Estimates, from a fitted model

# ML-estimated lattice parameter c [ångströms]
K0.9Rb2.1Sb2Au3 (R-3m) 23.85
Hg0.7Cd0.3Br (I4/mmm) 12.15
tetragonal Gd$_{3}$Co$_{29}$Ge$_{4}$O$_{10}$ (P4/nmm) 7.05
tetragonal ZrBPd$_{3}$ (P4mm) 6.54
Nd2Zn15Si2 (R-3m) 12.88
Na5DyTe4O16 (I41/a) 12.50
Be3MnH7 (P63/mmc) 6.18
tetragonal Sr$_{2}$CaAlO$_{4}$F (I4/mcm) 11.16
hexagonal CaGaSn (P6$_{3}$/mmc) 9.32
EuCo1.1Ni0.9As2 (I4/mmm) 10.78
hexagonal Mg$_{0.96}$Sn$_{0.04}$ (P6$_{3}$/mmc) 6.10
NaSrSF (P4/nmm) 11.10
hexagonal Lu$_{2}$GaC (P6$_{3}$/mmc) 12.97
tetragonal YP$_{2}$Ru$_{2}$ (I4/mmm) 9.52
hexagonal Ce$_{2}$Ni$_{2}$I (P-6m2) 9.17
As7Eu2Mg3O9 (P-6) 8.08
rhombohedral BaLa$_{6}$OsF$_{12}$ (R-3) 14.30
tetragonal ReH$_{8}$Cl$_{6}$N$_{2}$ (P4/mnc) 9.56
tetragonal Rb$_{2}$Mg$_{6}$O$_{7}$ (P4$_{2}$nm) 6.85
trigonal LiYRu$_{3}$O$_{8}$ (P3m1) 8.08
tetragonal Ce$_{5}$B$_{2}$Sn$_{5}$ (P4/ncc) 8.08
tetragonal CaSi$_{4}$ (I4/mmm) 10.73
hexagonal B$_{2}$Cr$_{3}$O (P6/mmm) 6.90
trigonal Ho$_{2}$SeS$_{2}$ (P-3m1) 9.55
hexagonal Ba$_{2}$CaP$_{3}$Pd$_{3}$ (P6$_{3}$/mmc) 10.91
tetragonal NCu (P4/nmm) 7.36
hexagonal BaFe$_{2}$Ge$_{9}$ (P6/mmm) 6.25
hexagonal Tb$_{3}$Ir$_{2}$N$_{6}$ (P6$_{3}$/m) 6.38
tetragonal BeSiSb$_{2}$ (I-42d) 10.63
hexagonal Er$_{0.4}$Tm$_{1.6}$NiSi$_{3}$ (P6/mmm) 6.71
tetragonal KNi$_{2}$P$_{2}$ (I4/mmm) 13.20
tetragonal Sm$_{3}$Co$_{29}$Si$_{4}$S$_{10}$ (P4/nmm) 7.53